Approximate values from a learned model for materials that may not exist (not simulated directly)

Fe2ZnSb (iron zinc antimonide) (Cmcm, #63) by ML-r²SCAN → mean sound speed 2.48 km/s
Er3Cr4Mn (Immm) by ML-r²SCAN → mean sound speed 2.42 km/s
NaFe3(HSeO3)6(SeO3)2 (R-3) by ML-r2SCAN+U → mean sound speed 2.73 km/s
Ti4NiRh (P-62m) by ML-r²SCAN → mean sound speed 3.24 km/s
Ti2Nb2Ir2GaAl (C222, #21) by ML-r²SCAN → mean sound speed 3.32 km/s
CaRu4C4 (P21/m) by ML-r²SCAN → mean sound speed 4.11 km/s
SrNbVO6 (strontium niobium vanadium oxide) (P2_12_12_1, #19) by ML-r²SCAN → mean sound speed 3.48 km/s
intermetallic NbAu2Rh (P4/mmm, #123) by ML-r²SCAN → mean sound speed 2.02 km/s